Machine-learning estimates, not calculations

{"compound": "wurtzite AlN", "system": "nearest-neighbour pair of O substituting for N and Zr at a site normally held by Al", "method": "surrogate HSE06", "remark": "shallow levels aren't counted", "position of the 0/-1 level above the VBM [eV]": 4.83}
{"compound": "rutile TiO2", "system": "interstitial Cr atom next to a single Nb atom replacing Ti", "method": "ML-HSE06", "remark": "shallow levels aren't counted", "ε(+1/0) referenced to the valence band edge [eV]": 3.14}
{"compound": "tetragonal SrTiO3", "system": "Ca_Sr-Ti_i complex", "method": "ML-estimated HSE06", "binding energy of the complex formed via Ca_Sr(0) + Ti_i(+3) → Ca_Sr–Ti_i(+3) [eV]": 0.18}
{"compound": "wurtzite ZnO", "space_group": "P63mc", "system": "Al_Zn substitution paired with Nb replacing a Zn atom", "method": "ML-predicted HSE06", "complex binding energy for total charge +4 [eV]": -1.25}
{"compound": "β-Ga2O3", "space_group": "C2/m", "system": "Mg on Ga's site next to interstitial vanadium (V, which isn't a vacancy)", "method": "ML-estimated HSE06", "binding energy of the complex (neutral defects, isolated defects minus complex) [eV]": 3.85}
{"compound": "HfO2", "space_group": "Pca21", "system": "La-on-Hf substitution adjacent to a single Sn atom replacing Hf", "method": "ML-HSE06", "binding energy for E_F pinned at the conduction band's bottom [eV]": -0.05}
{"compound": "InGaZnO4", "space_group": "P2/m", "system": "Cd on In's site next to Hf on In's site, an ordered alloy", "method": "ML-estimated HSE06", "binding energy (positive if they attract) (Cd_In(0) + Hf_In(+1) → Cd_In–Hf_In(+1)) [eV]": 0.18}
{"compound": "monoclinic ZrO2", "system": "P on O's site next to a vacancy of O", "method": "estimated HSE06", "remark": "shallow levels aren't counted", "transition level below conduction band (+5/+3) [eV]": 3.1}
{"compound": "orthorhombic Si2N2O", "system": "single O vacancy paired with the O_N substitutional defect at nearest-neighbour distance", "method": "ML-predicted HSE06", "binding energy (attraction positive) for O_N(-1) + v_O(-2) → O_N–v_O(-3) [eV]": 0.51}
{"compound": "Hf0.5Zr0.5O2 in hafnia's polar orthorhombic form, with Hf and Zr in alternate (001) planes", "system": "nearest-neighbor pair of Ti replacing a Zr atom and B in place of one Hf atom", "method": "surrogate HSE06", "remark": "shallow levels aren't counted", "transition level above valence band (-1/-2) [eV]": 4.02}
{"compound": "α-SnO", "space_group": "P4/nmm", "system": "Hf at a site normally held by Sn directly beside one C atom in place of a host Sn atom", "method": "ML-HSE06", "remark": "shallow levels aren't counted", "thermodynamic +2/0 level above the valence band [eV]": 0.2}
{"compound": "diamond", "system": "P_C-H_i complex", "method": "surrogate HSE06", "remark": "shallow levels aren't counted", "thermodynamic charge transition level (+1/0) from the valence band [eV]": 2.22}